Rough figures, taken from calculations and perturbed at random

formula	space group	case	functional	remark	(2+/+) defect level above the top of the valence band [eV]
HfO2	Pca21	Y(Hf)-Y(Hf) associate	approximate HSE06	the host may rearrange around Y_Hf–Y_Hf(+2); the host may rearrange around Y_Hf–Y_Hf(+1)	0.73